Estimates, from a fitted model

For each compound: ML-estimated thermal conductivity [W/(m K)]; ML-estimated shear modulus [GPa]; ML-estimated formation enthalpy [eV/atom]; ML-estimated Debye temperature [K]; ML-estimated Youngs modulus [GPa]
CsPbI1.01Br1.99 is 0.257 7.4 -1.3 114 19.0
Sr3CdSi2 is 1.20 28 -0.44 265 65
Ti4SeAs2 is 3.83 63 -1.1 377 162
B2Se3 (Pnma) is 8.2 11 -0.22 202 27.9
LiSrBi is 2.24 25 -0.9 214 56
Li2TmYF8 is 3.97 36 -4.0 398 93
AgCrTe2 is 0.64 18 -0.32 143 48.4
Mg2Ge0.31Si0.69 is 3.99 48 -0.28 536 107
Fe0.76Ga1.24O3 is 7.5 80 -2.0 583 222
Nb0.05V2.95O5 is 3.99 79 -2.6 610 209
Dy2Y2Lu2Pt6S21 is 3.41 33 -1.2 260 83
Pb3S4Cl (P-1, triclinic) is 0.70 17 -0.52 170 42.5
BaScBO4 is 3.22 46 -3.4 422 119
LiLa5Zr2Ni2O14 is 2.39 75 -3.3 455 189
B3Ba4ErO10 is 1.57 35 -3.2 336 88
CdC2S2 (Pn-3m) is 2.25 11 0.06 206 28.8
Gd0.5Ho0.5CoO2.968 is 3.60 90 -2.6 475 237
AgBiNi2F8 is 1.09 29 -2.1 306 75
Pr3Nd5O12 (Ia-3d, cubic) is 2.29 54 -3.7 365 142
H2BeC2O6 is 2.70 18 -1.6 430 44.3
Cs3InSe3 (R3m, rhombohedral) is 0.52 6.8 -1.3 122 18.1
BeAl1.97V0.03O4 is 22.8 150 -3.4 1007 380
CeSbIrO6 is 5.1 52 -2.1 368 144
K3BiI3Cl3 is 0.385 6.8 -1.4 135 17.2
HgSbSe2 (Fm-3m) is 0.84 14 -0.22 146 35.6
Cr0.25Mn0.75Ge is 5.3 69 -0.15 431 169
Zr0.95Ta0.05B12 is 48.0 200 -0.24 951 450
Li2SiF6 is 3.92 28 -3.4 468 65
Cu0.15Mg0.85GeP2Pr0.02O0.03 is 3.87 35 -0.41 389 90
NdAgSeO is 1.69 36 -2.1 253 91
BrH4H2AsO4 is 1.10 9 -1.0 254 22.8
Hf6Te2Ru is 9.9 64 -0.64 248 168